AsBi₂OSr₃ (Immm, No. 71) was studied in ML-r²SCAN+rVV10, where its Debye temperature equals 192 K.
Within ML-r²SCAN+rVV10, Sn2BS6 (P21/c) is found to have a Debye temperature of 212 K.
BiSc₂RuO₈ (bismuth scandium ruthenium oxide) (Cmmm, No. 65) was studied in ML-r2SCAN, where its Debye temperature equals 527 K.
Within ML-r2SCAN, O2Pt2In (Cmmm) is found to have a Debye temperature of 267 K.
Within ML-r2SCAN, SrCaZnN₂ (strontium calcium zinc nitride) (I4mm, No. 107) is found to have a Debye temperature of 395 K.
Within ML-r²SCAN+rVV10, Ag₃Sc₃ZrSe₈ (silver scandium zirconium selenide) (P2₁/m, No. 11) is found to have a Debye temperature of 200 K.
Within ML-r2SCAN, PtCu6Mg (P4/mmm) is found to have a Debye temperature of 338 K.
the Ta-Co-Mg compound Ta₄CoMg (P4/mmm, No. 123) was studied in ML-r2SCAN, where its Debye temperature equals 286 K.
Ga3Mo5 (P4/mmm) was studied in ML-r2SCAN, where its Debye temperature equals 417 K.
Within ML-r2SCAN, Ba6Sn2NF (Fm-3m) is found to have a Debye temperature of 218 K.
CrFe₃Ge₂ (R-3m, No. 166) was studied in ML-r2SCAN, where its Debye temperature equals 383 K.
the Ca-Zn compound Ca₅Zn₆ (Cmmm, No. 65) was studied in ML-r2SCAN, where its Debye temperature equals 228 K.
Within ML-r2SCAN, the Mn-Ga-Sn-Ru compound Mn₂Ga₁₁Sn₄Ru₁₂ (Cmmm, No. 65) is found to have a Debye temperature of 395 K.
Within ML-r2SCAN, In6C2Pd3N (C2/m) is found to have a Debye temperature of 281 K.
Within ML-r2SCAN, BaY₅S₆ (barium yttrium sulfide) (C2/m, No. 12) is found to have a Debye temperature of 367 K.
the Ca-Fe-Pd compound CaFePd₁₁ (C2/m, No. 12) was studied in ML-r2SCAN, where its Debye temperature equals 291 K.